| compound | space group | functional | reflectance (650 nm) [%] |
|---|---|---|---|
| cubic Ba2AgMg | No. 225 | ML-r2SCAN | 33.9 |
| rhombohedral ordered Al0.25Ga0.75B2 | No. 160 | ML-r2SCAN | 54.8 |
| hexagonal Mg2PdIr2 | No. 191 | ML-r2SCAN | 60.1 |
| orthorhombic Zr3Bi2Sb | No. 63 | ML-r2SCAN+rVV10 | 51.0 |
| monoclinic Sn3SeS3 | No. 11 | ML-r2SCAN+rVV10 | 33.3 |
| tetragonal BaPdZn2 | No. 123 | ML-r2SCAN | 60.6 |
| ScRh3 | P63/mmc | ML-r2SCAN | 65.8 |
| hexagonal ErY2 | No. 191 | ML-r2SCAN | 50.4 |